Surrogate-model predictions

estimated HSE06 hybrid DFT run on HfZrO4 (Pc), Ge on Hf's site next to Ta on Zr's site, an ordered alloy finished: binding energy (positive if they attract) (Ge_Hf(0) + Ta_Zr(+1) → Ge_Hf–Ta_Zr(+1)) = 0.23 eV
ML-estimated HSE06 hybrid DFT run on 4H-SiC (P63mc), Ge on Si's site next to In on C's site (remark: shallow levels aren't counted) finished: transition level above valence band (0/-1) = 1.65 eV
ML-estimated HSE06 hybrid DFT run on zinc-blende GaP, vacancy-assisted diffusion of substitutional K on Ga sites, -5 charge state finished: migration barrier = 2.35 eV
ML-HSE06 hybrid DFT run on MgO (Fm-3m), Zr on Mg's site next to interstitial Mg finished: binding energy (positive if they attract) (Zr_Mg(0) + Mg_i(+2) → Zr_Mg–Mg_i(+2)) = 0.74 eV
ML-predicted HSE06 hybrid DFT run on monoclinic HfO2 (P21/c, No. 14), complex of a B-for-Hf substitution and a Ti-for-Hf substitution finished: binding energy (positive if they attract) (B_Hf(-1) + Ti_Hf(0) → B_Hf–Ti_Hf(-1)) = 0.34 eV
ML-estimated HSE06 hybrid DFT run on wurtzite GaN, complex of a P-for-N substitution and a Cl interstitial defect finished: binding energy (positive if they attract) (P_N(+1) + Cl_i(+1) → P_N–Cl_i(+2)) = 0.37 eV
surrogate HSE06 hybrid DFT run on CuAu-I ordered GaInAs2 (P-4m2, No. 115), complex of a Fe-for-Ga substitution and a Mg-for-In substitution, alloy in an ordered configuration (remark: shallow levels aren't counted) finished: transition level below conduction band (0/-1) = 0.48 eV
ML-estimated HSE06 hybrid DFT run on wurtzite BeO (P63mc), Mg on Be's site next to Zr on Be's site (remark: shallow levels aren't counted) finished: transition level above valence band (+1/0) = 6.09 eV
estimated HSE06 hybrid DFT run on w-AlN, complex of a Mn-for-Al substitution and a Zr-for-Al substitution finished: binding energy (positive if they attract) (Mn_Al(0) + Zr_Al(+1) → Mn_Al–Zr_Al(+1)) = 0.22 eV
estimated HSE06 hybrid DFT run on C (Fd-3m, No. 227), complex of a substitutional Ag dopant and a N interstitial defect (remark: shallow levels aren't counted) finished: transition level above valence band (+1/0) = 0.9 eV
ML-HSE06 hybrid DFT run on zinc-blende SiGe (F-43m, No. 216), complex of a P-for-Si substitution and a S-for-Si substitution, alloy in an ordered configuration finished: binding energy (positive if they attract) (Fermi level at the valence band's top) = -0.55 eV
estimated HSE06 hybrid DFT run on monoclinic Ga2O3, complex of a Mn interstitial defect and a Na interstitial defect finished: binding energy (positive if they attract) (Mn_i(+1) + Na_i(+1) → Mn_i–Na_i(+2)) = -0.19 eV